Compound  Method  Remark  Result
AlAs₀.₀₆₂₅P₀.₉₃₇₅–GaAs₀.₂₅P₀.₇₅ heterointerface (substrate: GaAs(001))  ML-HSE06 + spin-orbit coupling  this method failed a lab check  VBO (AlAs₀.₀₆₂₅P₀.₉₃₇₅ relative to GaAs₀.₂₅P₀.₇₅) -0.68 eV
cubic NdCd(110) grown on hexagonal Pt₂Si₃(0001)  ML-r²SCAN+rVV10  this method failed a lab check  ideal work of separation (W_sep) 2.74 J/m2